PbNaPO4 in No. 33
functional: ML-r²SCAN shifted to the HSE06 gap
predicted excess of the optical onset over the energy gap: 0.197 eV